Learned estimates of DFT results for materials that may not exist

[ML-r²SCAN] tetragonal LaNi₂Zn [P4/mmm]: modulus of rigidity = 27.9 GPa
[ML-r²SCAN] monoclinic Ru₆Ti₅ [C2/m], Ru_Ti–Ti_Ru double antisite, charge: 0: ΔE for site exchange of a nearby atom pair = 1.10 eV
[ML-r²SCAN] Na4Mg15Ag6Sn10O40 [P-1], (01-1) surface: VBM depth below vacuum = 4.80 eV
[ML-r²SCAN] largely disordered RuSc in contact with a-Al₂O₃ (remark: a learned potential made the glass): unrelaxed interfacial separation energy per unit area = 4.37 J m-2